Approximate values from a learned model for known or invented materials:

With ML-r²SCAN+rVV10 with HSE06 band edges, we obtain for barium fluoride (111) on silicon(111), lattice match 2 a valence band offset (BaF2 relative to Si) of -5.60 eV.